Machine-learning estimates, not calculations

Formula & Method & Remark & Work of separation [J/m²] \\
\hline
Nb(110)–ε-TaN-type TaN(10−11) interface & estimated r2SCAN+rVV10 & this method has passed no lab check, and failed one on pairs that react & 4.09 \\
cubic ScAl3(110) on top of tetragonal CuAu(110) & estimated r2SCAN+rVV10 & - & 2.9 \\